Surrogate-model predictions for possibly hypothetical materials (not simulated directly).

Compound, Space group, Functional, Hole mass (in the ab plane) [m_e]
Br5Cs2STa, I4mm, ML-r2SCAN+rVV10, 2.16